Estimates from a network trained on simulations for real and hypothetical materials.

1. DyAl9Zn2IrPt2 in No. 62: ML-DFT-r2SCAN ratio of absorption cross-section to particle volume for a small sphere suspended in water at wavelengths of 700 to 1350 nm 5.00 μm²/μm³
2. CaBe2N2 in No. 140, Eu incorporated on the Ca sublattice: ML-DFT-HSE06 (remark: further charges may be stable) (0/+1) defect level below the bottom of the conduction band 1.92 eV
3. LaPt2InSi in No. 129: ML-DFT-r2SCAN longitudinal wave speed cL 4.02 km s⁻¹
4. Zr2IrAl3 in No. 166: ML-DFT-r2SCAN elastic constant C12 84 GPa
5. Al3Au2C2 in No. 164: ML-DFT-r2SCAN DOS(EF) 0.182 per eV per atom
6. ZrNb6Sc in No. 166: ML-r2SCAN+rVV10 net magnetization 0.001 μ_B/atom
7. Se3NiNb2 in No. 65: ML-DFT-r2SCAN elastic constant C11 98 GPa
8. La3Cu in No. 186: ML-r2SCAN+rVV10 minimum unscreened ħω_p over polarizations 1.89 eV
9. Ni2La5Ge in Pbam: ML-DFT-r2SCAN λ × ρ0 31.0 ×10⁻¹⁶ Ω m²
10. Cs3CuCl2 in No. 71: ML-r2SCAN+rVV10 energy separation between the two lowest conduction bands 0.65 eV
11. Sr3In6SiF22 in No. 8: ML-r2SCAN+rVV10 ΘD 275 K
12. Pr2SiAsPd4 in No. 99: ML-DFT-r2SCAN T_vis of a 10 nm film 34.9 %
13. P4mm BaTiO3(100)/Imm2 SrSi6N8(110) heterojunction, fit 2: ML-r2SCAN+rVV10 with HSE06 band edges conduction band lineup (BaTiO3 measured from SrSi6N8) -2.54 eV
14. Pt5Ti4Zn in No. 123: ML-DFT-r2SCAN intensity reflection coefficient at 633 nm 59.8 %
15. Sc2Zn3Cu6Ni in Fm-3m: ML-DFT-r2SCAN density ρ 7.41 g/cm^3
16. GaNiSbSe4 in No. 74: ML-DFT-r2SCAN spin-wave bandwidth 110 meV